Rough figures, taken from calculations and perturbed at random

approximate HSE06 run on HfZrO4 (Pc), single La atom replacing Hf in the first coordination shell of Ta occupying one Hf site, an ordered alloy finished: energy of the +1/0 transition below the conduction band bottom = 4.59 eV